A machine-learned model estimated all of the following values to approximate the stated functional; they are not calculations or measurements. Some random noise has been added.

For NiAl(110) on Sc-ended ScB2(11-21) (aluminium diboride structure) with 7.2 atoms/nm² of Cl where the two meet (remark: this method has passed no lab check, and failed one on pairs that react), we find the ML-r2SCAN+rVV10 interfacial work of separation to be 0.52 J/m².
The ML-r2SCAN+rVV10 value of the interfacial work of separation for the TiN(001)/Al-ended Ti2AlC(0001) (211 MAX structure) junction incorporating 1.2e15 O atoms per square centimetre (remark: this method has passed no lab check, and failed one on pairs that react) is about 1.0 J/m².
With exchange and correlation described by ML-HSE06, the incremental binding energy (separate cluster and interstitial minus the combined complex, all neutral) for the Na_i defect added to the vacancy-dopant cluster CV in germanium is 2.5 eV.
In the case of Tl(0001) in contact with ζ-Fe2N-type W2C(111) across an interface containing F at 1.14 monolayer coverage (remark: not checked against measurements), the film-substrate work of separation (including relaxation, with the impurity remaining on the surface where it is more stable) from ML-r2SCAN is 0.61 J/m².
For the binding energy for the first-neighbour pair formed by one S atom in an interstitial position and the Cr_Hf substitutional defect in monoclinic HfO2 (remark: all defects neutral), the ML-HSE06 value is 2.0 eV.
At the ML-HSE06 level, the binding energy (separated minus paired, all defects neutral) for a complex of P at a site normally held by Ti and a single Na atom replacing Ti at nearest-neighbour separation in rutile TiO2 is about 4.0 eV.
Within ML-HSE06, the binding energy (neutral pair relative to its separate neutral parts, positive if bound) for a single Cl interstitial with an extra Cl atom between lattice sites as its nearest neighbour in Si comes to 0.7 eV.
Checked the ML-HSE06 association energy (energy released on pairing, with all species neutral) for an interstitial N atom with one B atom in an interstitial position as its nearest neighbour in rock-salt MgO and got about 6.22 eV.
The ML-r2SCAN result for the work of separation of Sn(100) on Pd2Si(11-21) (Fe2P structure) with Cl impurities at 2.8e14 cm⁻² where the two meet (remark: not checked against measurements) is 0.7 J/m².
Checked the ML-r2SCAN interfacial work of separation (both surfaces relaxed, impurity retained by the one that binds it more strongly) for the NiAl(110)-on-Ti-ended TiB2(0001) (aluminium diboride structure) interface carrying an amount of Si equivalent to 2/3 ML (remark: not checked against measurements) and got 2.48 J/m².
Based on ML-HSE06, the neutral-pair binding energy (positive when the pair is more stable than its separate neutral parts) for the Na interstitial and the Br-on-Ge substitution side by side in Ge (Fd-3m) is estimated at 0.90 eV.
